| Compound | Symmetry | System | Theory | Remark | Result |
|---|---|---|---|---|---|
| Ir(001) on top of Mo-ended MoB<sub>2</sub>(0001) (rhombohedral MoB<sub>2</sub> type) | - | - | ML-r2SCAN+rVV10 | this method failed a lab check | work of separation 6.31 J m⁻² |
| a-Si<sub>0.23</sub>Te<sub>0.77</sub> | - | - | ML-HSE06 hybrid DFT | a learned potential made the glass | estimated band gap E<sub>g</sub> excluding band-tail states 1.60 eV |
| amorphous As33Te51Se16 | - | - | ML-HSE06 hybrid DFT | a learned potential made the glass | estimated band gap E<sub>g</sub> excluding band-tail states 1.45 eV |
| Cd<sub>0.4375</sub>Mg<sub>0.5625</sub>S<sub>0.4375</sub>Se<sub>0.5625</sub>/MgSe heterostructure, pseudomorphic on GaSb(001) | - | - | ML-HSE06 + SOC | this method failed a lab check | barrier height for holes going from the first layer to the second layer 0.20 eV |
| cubic MgAg(100) on an orthorhombic Si<sub>2</sub>CN<sub>4</sub>(100) substrate | - | - | ML-r2SCAN+rVV10 with HSE06 band edges | this method failed a lab check | n-type SBH 2.54 eV |
| In2 S2 Se1 (10-10) | P321, no. 150 | - | ML-r2SCAN+rVV10 | - | ionization potential 6.27 eV |
| Ga2AlAsSe3 | Cm | at 300 K | ML-r2SCAN+rVV10 | - | lattice thermal conductivity κ<sub>pure</sub> of isotopically pure material 10.3 W/(m·K) |
| S6 Sb2 Si3 | I-43m, no. 217 | - | ML-r2SCAN meta-GGA | - | r2SCAN electronic dielectric constant 6.28 |
| Al2 Ba1 Zn3 | Cmmm, no. 65 | - | ML-r2SCAN meta-GGA | - | ω<sub>p</sub> 5.01 eV |
| Ag4 Li4 Pt1 Sn3 | P3m1, no. 156 | - | ML-r2SCAN meta-GGA | - | compression modulus 69 GPa |
| barium tellurate | P2<sub>1</sub>/c, no. 14 | - | ML-r2SCAN meta-GGA | - | ε<sub>s</sub> 10.5 |
| TiTa2VCr5 | Imm2 | - | ML-DFT (PBEsol) | - | compression modulus 234 GPa |
| BaZn2Ga2N4 | Cm | - | ML-r2SCANh | - | ε<sub>s</sub> 16.8 |
| a-Mg<sub>0.45</sub>Si<sub>0.43</sub>Al<sub>0.12</sub>O<sub>1.49</sub> | - | - | ML-r2SCAN meta-GGA | a learned potential made the glass | estimated E<sub>gap</sub> (incl. tail states) 4.23 eV |
| Cd1 Ni1 O7 P2 | Fddd, no. 70 | - | ML-r2SCAN+U and HSE06 | - | ε<sub>s</sub> 8.6 |
| ordered Ba<sub>0.8</sub>Sr<sub>0.2</sub>SnO<sub>3</sub> | Pc, no. 7 | - | ML-r2SCAN meta-GGA | - | effective mass of holes 2.33 m_0 |
| amorphous Zr67Al22Hf11 oxide | - | - | ML-r2SCAN+rVV10 | a learned potential made the glass | ρ 5.59 g/cc |
| Pt3 Rb2 Se4 | Fmmm, no. 69 | - | ML-r2SCAN+rVV10 | - | effective mass of holes 1.05 m_0 |
| CdGa4Sb4Se | R3m | Cd vacancy | ML-r2SCAN+rVV10 with HSE06 band edges | further charges may be stable | (0/-) thermodynamic transition level above the valence band edge 0.01 eV |
| Rb2Ba2S3 | P21/c | temperature: 300 | ML-r2SCAN+rVV10 | - | isotope-pure κ<sub>ph</sub> at T = 300 K, averaged over directions (BTE, r2SCAN) 0.82 W/(m·K) |
| Cr1 Si2 W1 | P4mm, no. 99 | - | ML-r2SCAN, from the Fermi surface | - | mean plasma frequency 3.12 eV |
| O8 P2 Sn1 Sr1 | C2/c, no. 15 | Li<sub>Sr</sub> defect | ML-r2SCAN with HSE06 band edges | further charges may be stable | (0/-) thermodynamic transition level above the valence band edge 1.68 eV |
| Li4 Na2 S12 Si3 Zn3 | P-1, no. 2 | V<sub>Zn</sub> defect | ML-HSE06 hybrid DFT | further charges may be stable | (0/-) thermodynamic transition level above the valence band edge 1.18 eV |
| monoclinic Zn<sub>2</sub>V<sub>2</sub>O<sub>7</sub>(021) grown on cubic GaSb(110) | - | - | ML-r2SCAN+rVV10 | this method failed a lab check | work of separation 0.64 J m⁻² |
| orthorhombic Ag2BaSnSe4(001) on a cubic MgS(100) substrate | - | - | ML-r2SCAN+rVV10 | this method failed a lab check | work of separation 0.29 J m⁻² |
| β-WP<sub>2</sub>(010) on a perovskite YScO<sub>3</sub>(100) substrate | - | - | ML-r2SCAN+rVV10 with HSE06 band edges | this method failed a lab check | n-type SBH 2.69 eV |
| As3 S6 Sb1 | R3m, no. 160 | V<sub>As</sub><sup>0</sup> defect, As-rich limit | ML-r2SCAN+rVV10 | - | formation energy E<sub>f</sub> 0.96 eV |
| Ca3 N2 P12 Sb6 Sc2 | P2<sub>1</sub>, no. 4 | - | ML-r2SCAN meta-GGA | without LO-TO splitting | highest phonon wavenumber at q = 0 (without LO–TO splitting) 827 cm^-1 |
| TlCd(ClO2)3 | R3 | interstitial O | ML-HSE06 hybrid DFT | further charges may be stable | (0/-) thermodynamic transition level above the valence band edge 2.11 eV |
| F1 O3 Sr1 V1 (210) | Pnma, no. 62 | from the bulk band edges | ML-r2SCAN meta-GGA | - | ionization potential 7.31 eV |
| Cu2Zn3S4 | P-4m2 | Bi on Zn's site | ML-HSE06 hybrid DFT | further charges may be stable | (+/0) thermodynamic transition level above the valence band edge 1.24 eV |
| AgMoF6 | P-1 | - | ML-HSE06 hybrid DFT | - | electronic dielectric constant 2.58 |